Machine-learning estimates, not calculations

Task: estimate the ML-hybrid DFT (HSE06) result for a complex of Cu at the Hf position and Te at the O position (CuHf–TeO) in m-hafnia (remark: shallow levels aren't counted).
Answer: ε(5+/3+) − E_v 1.02 eV

Q: What does ML-estimated hybrid DFT (HSE06) give for a complex of Be at the C position and Sc at the Si position (BeC–ScSi) in 4H-silicon carbide (remark: shallow levels aren't counted)?
A: The ε(1+/0) − E_v is 0.48 eV.